Predictions of a model fitted to DFT for possibly hypothetical materials

ML-r2SCAN gives Na2BiSbO6 (R3) (at 300 K) a lattice contribution to thermal conductivity in the isotopically pure limit of 6 W/mK.

ML-r2SCAN+rVV10 predicts that Ba2Sr2Hf3O10 (P21/c) (at 300 K) has a lattice contribution to thermal conductivity in the isotopically pure limit of 2.7 W/mK.

ML-r2SCAN+U predicts that columbite cobalt niobate (at 300 K) has a lattice contribution to thermal conductivity in the isotopically pure limit of 5 W/mK.

ML-r2SCAN predicts that CuZn2O3 (C2/c) (temperature: 300) has a mean κ_lat at 300 K with no phonon–isotope scattering (r2SCAN phonon BTE) of 14 W/mK.

ML-r2SCAN predicts that trigonal As2LaNaRb2 (P3) has a mean κ_lat at 300 K with no phonon–isotope scattering (r2SCAN phonon BTE) of 1.0 W/mK.

ML-r2SCAN predicts that Y3Bi5O12 (I-43m) (at 300 K) has a lattice contribution to thermal conductivity in the isotopically pure limit of 1.5 W/mK.

ML-r2SCAN+rVV10 predicts that monoclinic AsBeBiNa4 (P21/m) (temperature: 300) has a mean κ_lat at 300 K with no phonon–isotope scattering (r2SCAN phonon BTE) of 1.0 W/mK.

ML-r2SCAN predicts that cubic sodium hydride (Fm-3m) (at 300 K) has a lattice contribution to thermal conductivity in the isotopically pure limit of 15 W/mK.

ML-r2SCAN predicts that orthorhombic RuSSi (Pmn21) (at 300 K) has a lattice contribution to thermal conductivity in the isotopically pure limit of 31 W/mK.

ML-r2SCAN+rVV10 gives orthorhombic CsCuHfS3 (Pnma) (temperature: 300) a mean κ_lat at 300 K with no phonon–isotope scattering (r2SCAN phonon BTE) of 2.1 W/mK.

ML-r2SCAN+U gives tetragonal F2GaO2Sb (P-4) (at 300 K) a lattice contribution to thermal conductivity in the isotopically pure limit of 4 W/mK.

ML-r2SCAN+U+rVV10 predicts that tetragonal Cl3F2IMnRb2 (I41/acd) (at 300 K) has a lattice contribution to thermal conductivity in the isotopically pure limit of 0.7 W/mK.

ML-r2SCAN predicts that Y4TeSe5 (C2/m) has a mean κ_lat at 300 K with no phonon–isotope scattering (r2SCAN phonon BTE) of 3.0 W/mK.

ML-r2SCAN gives tetragonal Ag2GaScSe4 (I-4) (at 300 K) a lattice contribution to thermal conductivity in the isotopically pure limit of 0.5 W/mK.

ML-r2SCAN gives triclinic Ga3SScSe7Zn3 (P-1) (at 300 K) a lattice contribution to thermal conductivity in the isotopically pure limit of 4 W/mK.

ML-r2SCAN predicts that orthorhombic C5H9N2O8Tb (C2221) (temperature: 300) has a mean κ_lat at 300 K with no phonon–isotope scattering (r2SCAN phonon BTE) of 1.2 W/mK.

ML-r2SCAN+rVV10 gives tetragonal As2Cl8CsRb (I41/a) a mean κ_lat at 300 K with no phonon–isotope scattering (r2SCAN phonon BTE) of 0.3 W/mK.

ML-r2SCAN gives tetragonal Cd10Hg3Mg2Se15 (I-4m2) (temperature: 300) a mean κ_lat at 300 K with no phonon–isotope scattering (r2SCAN phonon BTE) of 1.0 W/mK.

ML-r2SCAN+rVV10 gives tetragonal AlAs3In4Li2Se4 (I4/m) (at 300 K) a lattice contribution to thermal conductivity in the isotopically pure limit of 4 W/mK.

ML-r2SCAN+rVV10 gives BaZnGeS4 (I222) a mean κ_lat at 300 K with no phonon–isotope scattering (r2SCAN phonon BTE) of 2.9 W/mK.

ML-r2SCAN+rVV10 gives triclinic Mn5O8Sn (P1) a mean κ_lat at 300 K with no phonon–isotope scattering (r2SCAN phonon BTE) of 5 W/mK.

ML-r2SCAN gives BeSeO4 (I-4) (at 300 K) a lattice contribution to thermal conductivity in the isotopically pure limit of 16 W/mK.

ML-r2SCAN gives rhombohedral LiO6SeTa (R3) a mean κ_lat at 300 K with no phonon–isotope scattering (r2SCAN phonon BTE) of 10 W/mK.

ML-r2SCAN predicts that rhombohedral Ca4O6Zr (R-3c) has a mean κ_lat at 300 K with no phonon–isotope scattering (r2SCAN phonon BTE) of 2.1 W/mK.